titanium manganese sulfide TiMn₃S₆ (R-3, no. 148) by ML-DFT-r2SCAN => slope of ln(magnetic moment) vs. ln(volume) 0.57
strontium aluminum silicide SrAl₂Si₂ (P-3m1, no. 164) by ML-DFT-r2SCAN => largest phonon DOS gap 21 1/cm
yttrium titanium antimonide Y₅Ti₂Sb₂ (Cmce, no. 64) by ML-DFT-r2SCAN => DOS at EF 0.595 per eV per atom
Si₃BiAs₄ (P6₃/mmc, no. 194) by ML-r2SCAN+rVV10 => bulk modulus B 29 GPa